## Li2BaSr(PO4)2 [P-3]
ML-r2SCAN results
mh* along c: 4.3 m₀

## trigonal thallium(I) nitrate [P3₁]
ML-r2SCAN results
mh* along c: 5.9 m₀

## orthorhombic AsCdP [Pna2₁]
ML-r2SCAN results
mh* along c: 0.47 m₀

## monoclinic BaCuScSe₃ [P2₁/m]
ML-r2SCAN+rVV10 results
mh* along c: 1.58 m₀

## triclinic B₂Ge₂O₅ [P1]
ML-r2SCAN+U results
mh* along c: 2.08 m₀

## orthorhombic CdCuP [Fdd2]
ML-r2SCAN results
mh* along c: 0.61 m₀

## orthorhombic CoH₄Y [Cmcm]
ML-r2SCAN results
mh* along c: 0.93 m₀

## tetragonal AlHgInS₄ [I4̄]
ML-r2SCAN+rVV10 results
mh* along c: 1.61 m₀

## Pb3Ir2Si4O14 [C2/c]
ML-r2SCAN+U results
mh* along c: 1.64 m₀

## K3H16Pt2I3 [I-42m]
ML-r2SCAN results
mh* along c: 2.82 m₀

## tetragonal AsIn₂LiS₂ [I4̄m2]
ML-r2SCAN+rVV10 results
mh* along c: 2.02 m₀

## rhombohedral In₇Se₁₀ [R32]
ML-r2SCAN+rVV10 results
mh* along c: 3.9 m₀

## orthorhombic C₂LiN₇Sr₆ [P2₁2₁2]
ML-r2SCAN results
mh* along c: 5.9 m₀

## orthorhombic AsBeGaTe [P222₁]
ML-r2SCAN+rVV10 results
mh* along c: 0.63 m₀

## orthorhombic BaCr₃HfLa₃O₁₂ [Pmmm]
ML-r2SCAN+U results
mh* along c: 6.4 m₀

## CuLa7Mg5Nb3O24 [P1]
ML-r2SCAN results
mh* along c: 8.5 m₀

## hexagonal Ba₃H₇Tc [P6₃/mmc]
ML-r2SCAN results
mh* along c: 3.9 m₀

## orthorhombic Sc₂Se₄Zn [Pnma]
ML-r2SCAN+rVV10 results
mh* along c: 1.13 m₀

## rhombohedral Cs₁₀F₃₀K₂Li₃Ru₅ [R3m]
ML-r2SCAN+U results
mh* along c: 31 m₀

## orthorhombic Cd₂MgTe₆Zn₃ [Pna2₁]
ML-r2SCAN+rVV10 results
mh* along c: 1.00 m₀

## monoclinic BaO₃PbPd [C2/m]
ML-r2SCAN results
mh* along c: 1.92 m₀

## FrRbReH9 [P31m]
ML-r2SCAN results
mh* along c: 10.7 m₀

## orthorhombic AuLaSSe₂Sr [Cmcm]
ML-r2SCAN+rVV10 results
mh* along c: 1.43 m₀

## trigonal MnMo₂NiO₈ [P3̄m1]
ML-r2SCAN+U results
mh* along c: 7.2 m₀

## hexagonal Ag₈Cl₂Cr₃O₁₂ [P6₃/m]
ML-r2SCAN results
mh* along c: 2.16 m₀

## orthorhombic AgLiSe [Pnma]
ML-r2SCAN results
mh* along c: 0.81 m₀

## monoclinic CuF₆Os [C2/m]
ML-r2SCAN+rVV10 results
mh* along c: 2.87 m₀

## monoclinic Ga₃O₂₅Rh₂Tc₅ [P2]
ML-r2SCAN results
mh* along c: 11.5 m₀

## orthorhombic BeCuP [Pnma]
ML-r2SCAN results
mh* along c: 0.64 m₀

## CsNaPuTe3 [P4/m]
ML-r2SCAN+rVV10 results
mh* along c: 1.44 m₀

## rhombohedral O₂Sb₂Te [R3m]
ML-r2SCAN+rVV10 results
mh* along c: 0.74 m₀

## Ba10TeAs5P6 [P212121]
ML-r2SCAN+rVV10 results
mh* along c: 2.07 m₀